Surrogate-model predictions.

a-Ge30Si4Se42S24 (at.%) by ML-r2SCAN+rVV10 (remark: a learned potential made the glass) → Young's modulus 17.1 GPa
Mg-terminated KMgF3(001) with a Ca(111) overlayer by ML-r2SCAN+rVV10 (remark: this method failed a lab check) → ideal work of separation (W_sep) 0.56 J m⁻²
NiFeVO4 in P-1 by ML-r2SCAN+U and HSE06 → εs 15.1
orthorhombic Fe3Al2Si4(001) on cubic K2SiF6(111) by ML-r2SCAN+rVV10 with HSE06 band edges (remark: this method failed a lab check) → Schottky barrier to the conduction band 2.51 eV
Sn2Se3 in P-3m1 by ML-r2SCAN+D4 → shear modulus G 14.9 GPa
ordered LaIn0.125Al0.875O3 in Pm-3m, (221) facet by ML-r²SCAN → ionisation energy 6.10 eV
cubic Lu2O3(110)/sulvanite-type Cu3TaTe4(110) junction by ML-r2SCAN+rVV10 with HSE06 band edges → Ev(Lu2O3) - Ev(Cu3TaTe4) -2.15 eV
C13H14FIN2 in P-1 by ML-HSE → ε∞ 2.93
ordered Mg0.2Zn0.8Al2O4 in R3m by ML-HSE → estimated band gap Eg 5.57 eV
Zr3Rh2PtZn3 in P-62m by ML-r²SCAN → K0 155 GPa
a-SiO2–Y2O3–TiO2 (76.5 mol% SiO2, 17.6 mol% Y2O3, 5.9 mol% TiO2) by ML-r2SCAN with HSE06's shift (remark: a learned potential made the glass; this method failed a lab check) → estimated E_Tauc 4.84 eV
Y4P2Te2Se in C2/m by ML-r²SCAN → εs 18.0
Fe2GeS4 in I-4, germanium-site vacancy (V(Ge)) by ML-HSE (remark: further charges may be stable) → (0/1−) CTL above the VBM 0.90 eV
RuNb3Re4 in C2 by ML-r²SCAN → K0 299 GPa
ordered VSe0.9375S0.0625 in Fmm2, manganese substitutional on vanadium (Mn(V)) by ML-HSE (remark: further charges may be stable) → (0/1−) CTL above the VBM 0.99 eV
monolayer GeS on Ag(100) by ML-r2SCAN+rVV10 with HSE06 band edges (remark: this method failed a lab check) → Schottky barrier to the conduction band 0.78 eV
MnCo15 in Pm by ML-r²SCAN → direction-averaged coefficient of linear thermal expansion (CLTE) at 300 K 11.4 ppm/K
CdSe2 in Pa-3 by ML-r²SCAN → K0 57 GPa
Sr2PtZrO6 in Fm-3m by ML-r²SCAN → hole effective mass 2.19 mₑ
K2FrAlH6 in R-3m, H vacancy by ML-DD-RSH-CAM (remark: further charges may be stable) → (0/1−) CTL above the VBM 4.53 eV
NiSiO2(CN2) in Cm by ML-PBE0 → εs 4.91
In0.3125Al0.5Ga0.1875As/InP interface on a (001) GaSb substrate by ML-HSE06 + SOC (remark: this method failed a lab check) → Ev(In0.3125Al0.5Ga0.1875As) - Ev(InP) 0.23 eV
FeB-type ZrGe(110)/tetragonal Zr3GeO8(101) by ML-r2SCAN+rVV10 (remark: this method failed a lab check) → separation work 1.94 J m⁻²
Ca3AuAl3Si2 in P-62m by ML-r²SCAN → ħω_p 2.24 eV